Machine-learning estimates, not calculations

## HfO2 in Pca21, one Be atom in place of a host Hf atom adjacent to the La-on-Hf substitution
ML-predicted HSE06 results
binding energy evaluated at the host's own trapped hole's level: 1.23 eV

## wurtzite ZnO, Li_Zn-Y_Zn pair
surrogate HSE06 results
binding energy (positive if they attract) (Fermi level at mid-gap): 0.62 eV